Predictions of a model fitted to DFT.

Calculations on Sr2RhAu3In4 (P-4m2) with ML-DFT-r2SCAN yield a ΔHf of -0.59 eV per atom.
Calculations on InRuO₃ (P6₃) with ML-DFT-PBEsol yield an electron-phonon resistivity at 300 K of 66 micro-ohm cm.
Calculations on a ScRh₃(110) contact on LiCl(100), coincidence cell 2 with ML-r2SCAN+rVV10 with HSE06 band edges (remark: this method failed a lab check) yield a Schottky barrier height for electrons of 3.41 eV.
Calculations on Sn₂H₃ (R3̄c) with ML-DFT-r2SCAN yield a ΔHf of 0.21 eV per atom.
Calculations on Zn3Si (Pm-3n) with ML-DFT-r2SCAN yield a mean linear CTE at 300 K of 23.5 ppm/K.
Calculations on Lu₇O₁₃ (P1̄) with ML-r2SCAN+U yield a CBM effective mass of 8.6 m0.
With ML-DFT-HSE06, we obtain for interstitial H in Na3Li3CrGaO6 (I-43m) (remark: further charges may be stable) a trap level Et − Ev (+/0) of 2.63 eV.
With ML-DFT-r2SCAN, we obtain for MgTiO₃ (R3c) an electronic part of the relative permittivity (εel) of 4.71.
With ML-DFT-r2SCAN, we obtain for an isolated Ru impurity in body-centered cubic Nb a solution energy relative to the elemental solute of -1.14 eV.
Calculations on amorphous Zr45Zn31Hf24 oxide with ML-r2SCAN+rVV10 (remark: a learned potential made the glass) yield a mass density ρm of 6.64 g/cm3.
Calculations on the Sn(100)/Si-terminated V₃Si(111) interface with ML-r2SCAN+rVV10 (remark: this method failed a lab check) yield a W_sep of 2.36 J m-2.
With ML-HSE06 with spin–orbit coupling, we obtain for the In₀.₈₁₂₅Ga₀.₁₈₇₅P/In₀.₆₂₅Ga₀.₃₇₅As₀.₈₇₅Sb₀.₁₂₅ heterojunction (substrate: InP(110)) (remark: this method failed a lab check) a VBM of In₀.₈₁₂₅Ga₀.₁₈₇₅P relative to In₀.₆₂₅Ga₀.₃₇₅As₀.₈₇₅Sb₀.₁₂₅ of -0.64 eV.
With ML-DFT-r2SCAN, we obtain for the Ru host with Pd solute at T = 800 K a Gibbs free energy of grain boundary segregation of -0.38 eV.
With ML-DFT-r2SCAN, we obtain for a dilute Sc solute in Au (Fm-3m) a solution energy relative to the elemental solute of -2.52 eV.
With ML-r2SCAN+U, we obtain for Mn₂CoNiGe₂O₈ (Imma) an effective hole mass of 4.3 m0.
With ML-DFT-r2SCAN, we obtain for PtZn/Si(001) a specific interfacial energy of 0.18 J m-2.
With ML-DFT-r2SCAN, we obtain for Ga₂Fe₆Ir₂₇Pd (P4mm) a free-carrier plasma frequency of 3.21 eV.
Calculations on Ru₂SiSe₃ (Pc) with ML-r2SCAN+rVV10 yield a ΔHf of -0.47 eV per atom.
Calculations on Na₂AgP₃F₁₈ (P6₃mc) with ML-DFT-HSE06 yield an estimated band-gap energy of 6.31 eV.
With ML-DFT-r2SCAN, we obtain for OsO₂/diamond(111) a specific interfacial energy of 2.23 J m-2.
With ML-DFT-r2SCAN, we obtain for the (310) facet of Th₈N₅ (I4/mmm) a surface energy γ of 1.21 J m-2.
With ML-r2SCAN on a learned potential's paths, we obtain for O migration by the vacancy mechanism in MgNb2O6 (Pbcn) (charge: -2, path: the easiest) a migration energy ΔEm of 1.00 eV.
Calculations on V₃Cr₃GeSi (Ia3̄) with ML-r2SCAN, quasi-harmonic to first order yield a direction-averaged linear expansion coefficient αL(300 K) computed with the r2SCAN functional of 7.8 ppm/K.
With ML-DFT-r2SCAN, we obtain for the Sr₃Ir/ZrO₂ interface (remark: a learned potential made the glass; this method failed a lab check) an eWF of 3.54 eV.